Predictions of a model fitted to DFT for known or invented materials (not calculations)

We ran ML-r2SCAN+rVV10 on CeNaBrCl4 [C2/m] and found that its hole density of states mass is 6 m_e. We ran ML-r2SCAN meta-GGA on Hg2P3Cl [C2/c] and found that its zero point energy is 37 meV/atom. We ran ML-r2SCAN meta-GGA on Zn9Pd3Sr [C2/m] and found that its longitudinal sound speed is 4.1 km/s. We ran ML-r2SCAN meta-GGA on V3P3Ge2 [Pnma] and found that its mean field temperature is 287 K. When FeMgF6 [P-1] is calculated with ML-r2SCAN+U, the hole density of states mass is 7 m_e. We ran ML-HSE06 hybrid DFT on Gd4Mg2ZrTi4O18 [Pmn21] and found that its reflectance below the gap is 0.13. When Sn3Pt5 [P6_3/mcm] is calculated with ML-r2SCAN meta-GGA, the width of hyperbolic range is 0.00 eV. We ran ML-DD-RSH-CAM on oxygen replacing tellurium in Tm2TeSe2 [R3m] (remark: further charges may be stable; 4f levels left out) and found that its transition level below conduction band (+1/0) is 2.2 eV. We ran ML-r2SCAN meta-GGA on RbScF4 [Cmc21] and found that its predicted band gap with spin-orbit coupling is 7.3 eV. We ran ML-r2SCAN meta-GGA on GeF4 (germanium tetrafluoride) [Fdd2] and found that its highest phonon frequency is 816 cm-1. We ran ML-r2SCAN meta-GGA on Li4Mg2GaIn [P-4m2] and found that its net magnetic moment is 0.00 μB per atom. We ran ML-r2SCAN+rVV10 on Te3SO8 [P-1] and found that its isochoric specific heat at 298 K is 0.41 J/(g K).